Output of a DFT surrogate for materials that may not exist.

With ML-r2SCAN meta-GGA, we obtain for a Ba3Au/amorphous ZrO2 stack (remark: a learned potential made the glass) a W_sep (unrelaxed) of 2.63 J/m^2.
With ML-r2SCAN meta-GGA, we obtain for a PbRu/amorphous ZrO2 stack (remark: a learned potential made the glass) a W_sep (unrelaxed) of 0.16 J/m^2.
Calculations on a TcTi/amorphous ZrO2 stack, interfacial oxygen 2 nm⁻² with ML-r2SCAN meta-GGA (remark: a learned potential made the glass) yield a W_sep (unrelaxed) of 3.81 J/m^2.
Calculations on a largely disordered LaRe/amorphous HfO2 stack, interfacial oxygen 4.5 nm⁻² with ML-r2SCAN meta-GGA (remark: a learned potential made the glass) yield a W_sep (unrelaxed) of 3.42 J/m^2.
Calculations on a crystalline Zr3MoC4/amorphous HfO2 stack with ML-r2SCAN meta-GGA (remark: a learned potential made the glass) yield a W_sep (unrelaxed) of 1.80 J/m^2.
With ML-r2SCAN meta-GGA, we obtain for a Rh3Y/amorphous HfO2 stack (remark: a learned potential made the glass) a W_sep (unrelaxed) of 3.00 J/m^2.
With ML-r2SCAN meta-GGA, we obtain for a crystalline MoTaN2/amorphous Al2O3 stack, interfacial oxygen 4.5 nm⁻² (remark: a learned potential made the glass) a W_sep (unrelaxed) of 3.75 J/m^2.
Calculations on Bi3Ir on amorphous ZrO2 with ML-r2SCAN meta-GGA (remark: a learned potential made the glass) yield a W_sep (unrelaxed) of 0.13 J/m^2.
With ML-r2SCAN meta-GGA, we obtain for a BaCr/amorphous ZrO2 stack, interfacial oxygen 4.5 nm⁻² (remark: a learned potential made the glass) a W_sep (unrelaxed) of 2.93 J/m^2.
With ML-r2SCAN meta-GGA, we obtain for a MoCa/amorphous ZrO2 stack (remark: a learned potential made the glass) a W_sep (unrelaxed) of 3.11 J/m^2.
With ML-r2SCAN meta-GGA, we obtain for a PdPt/amorphous HfSiO4 stack (remark: a learned potential made the glass) a W_sep (unrelaxed) of 0.71 J/m^2.
Calculations on an Ag3Tl/amorphous HfSiO4 stack with ML-r2SCAN meta-GGA (remark: a learned potential made the glass) yield a W_sep (unrelaxed) of 0.25 J/m^2.
With ML-r2SCAN meta-GGA, we obtain for an Al3Au/amorphous ZrO2 stack (remark: a learned potential made the glass) a W_sep (unrelaxed) of 2.16 J/m^2.
With ML-r2SCAN meta-GGA, we obtain for a MnRh/amorphous Al2O3 stack (remark: a learned potential made the glass) a W_sep (unrelaxed) of 1.53 J/m^2.
With ML-r2SCAN meta-GGA, we obtain for a crystalline HfMo/amorphous Al2O3 stack (remark: a learned potential made the glass) a W_sep (unrelaxed) of 3.77 J/m^2.
Calculations on a crystalline Ru3Nb/amorphous Al2O3 stack with ML-r2SCAN meta-GGA (remark: a learned potential made the glass) yield a W_sep (unrelaxed) of 2.31 J/m^2.